## NbTlGa2I8 [I4/m]
ML-DFT-HSE06 results
predicted band-gap energy: 1.29 eV

## Ca(IO3)2 [P-3]
ML-DFT-HSE06 results
predicted band-gap energy: 5.16 eV

## KH21C18O10 [P21]
ML-DD-r²SCANH with spin-orbit coupling results
predicted band-gap energy: 6.91 eV

## cubic LiCuCoHf [F-43m]
ML-DFT-HSE06 results
predicted band-gap energy: 0.00 eV

## cubic ZrCu$_4$Se$_4$ [P-43m]
ML-G0W0 with spin-orbit coupling results
predicted band-gap energy: 2.00 eV

## IrSF [R3m]
ML-DFT-HSE06 results
predicted band-gap energy: 2.48 eV

## tetragonal SnCd$_5$Cs$_2$Se$_8$ [P-42m]
ML-DFT-HSE06 results
predicted band-gap energy: 1.69 eV

## RaY2F8 [C2/m]
ML-HSE06+D3 results
predicted band-gap energy: 9.51 eV

## monoclinic Ti$_3$ScSi$_3$N$_9$ [P2$_1$]
ML-DFT-HSE06 results
predicted band-gap energy: 2.36 eV

## tetragonal ZnCdGe$_2$N$_4$ [I-4]
ML-DFT-HSE06 results
predicted band-gap energy: 2.34 eV

## tetragonal Ce$_2$RbF$_6$ [I4/mmm]
ML-DFT-HSE06 results
predicted band-gap energy: 0.00 eV

## monoclinic Y$_2$Zr$_3$Si$_4$ [C2/m]
ML-DFT-HSE06 results
predicted band-gap energy: 0.00 eV